Machine-learning estimates, not calculations

## monoclinic HfO2, As_Hf-Si_O pair
ML-predicted HSE06 results
binding energy for As_Hf(+1) + Si_O(0) → As_Hf–Si_O(+1): 2.85 eV

## α-quartz SiO2 (P3221), extra Fe atom between lattice sites with As on the Si sublattice as its nearest neighbour
estimated HSE06 results
remark: shallow levels aren't counted
ε(0/-1) − E_V: 5.84 eV

## C (Fd-3m), nearest-neighbour configuration of the Mg-on-C substitution and one Li atom in an interstitial position
surrogate HSE06 results
remark: shallow levels aren't counted
transition level above valence band (0/-1): 2.11 eV

## monoclinic ZrO2 (P21/c), Ga-on-Zr substitution with S on the O sublattice as its nearest neighbour
estimated HSE06 results
remark: shallow levels aren't counted
+5/+3 thermodynamic level (from VBM): 1.04 eV

## In2O3 (Ia-3), Nb migration by the interstitial mechanism, bixbyite, charge +3
ML-predicted r2SCAN results
migration enthalpy: 1.7 eV

## zinc-blende CdTe (F-43m), extra Li atom between lattice sites and one Cl atom in place of a host Te atom on neighbouring sites
surrogate HSE06 results
binding energy (positive if they attract) (between neutral defects): 0.04 eV

## hexagonal La2O3, Ta_La-H_i pair
estimated HSE06 results
binding energy (positive if they attract) (Fermi level at the conduction band's bottom): 0.12 eV

## zinc-blende BAs, interstitial Te with charge +2
ML-r2SCAN results
migration enthalpy: 2.2 eV